# Approximate values from a learned model for materials that may not exist

Task: estimate the ML-r2SCAN+rVV10 result for Y4BiSbAs2 (space group P2/m).
Answer: Pugh's ratio B/G 1.5

Task: estimate the ML-r²SCAN result for Hf3RhCu2Zn3 (space group P-62m).
Answer: minimum unscreened ħω_p over polarizations 2.8 eV

Task: estimate the ML-HSE06 with spin–orbit coupling result for the In0.0625Al0.4375Ga0.5As/AlxGa1−xP (x = 0.6875) heterojunction on Ge(110).
Answer: predicted band gap E_g of Al0.6875Ga0.3125P 2.0 eV

Q: What does ML-r2SCAN+rVV10 give for Sc24SnTe12As9C4 (space group R-3m)?
A: The density of states at the Fermi level with spin-orbit coupling is 0.30 per eV per atom.

Task: estimate the ML-r²SCAN result for Ba2Ca6Mg3NiAg10 (space group P4/m).
Answer: reflectivity at 650 nm 71 %

Q: What does ML-r2SCAN with HSE06 band edges give for S at the P position (SP) in Ca3Ge8P14 (space group P21/c) (in the growth that favours it most) (remark: further charges may be stable)?
A: The formation energy (charge 0, Fermi level at VBM) is 1.9 eV.

Task: estimate the ML-r2SCAN+rVV10 result for CsRb2Ga6Ge7As4 (space group F-43m).
Answer: λ_dip (reflectance) 568 nm

Q: What does ML-r²SCAN give for barium praseodymium calcium oxide (BaPr2CaO5) (space group Pnma)?
A: The V/N is 16 Å^3/atom.

Q: What does ML-r2SCAN+U give for manganese zirconium oxide (MnZrO4) (space group P-421m)?
A: The volume magnetization μ_0M is 0.00 T.

Task: estimate the ML-r²SCAN result for a neutral P vacancy in LaNiP (space group I41md) (P-rich).
Answer: formation energy before relaxation 4.3 eV

Q: What does ML-r²SCAN give for Ca2Pd5Cu3 intermetallic (space group Ibam)?
A: The ε_2 at 0.75 eV excluding the intraband (Drude) term is 38.

Task: estimate the ML-r2SCAN+rVV10 and r2SCAN result for AgAlTeS (space group Cc).
Answer: longitudinal piezoelectric e constant maximised over direction 0.3 C/m²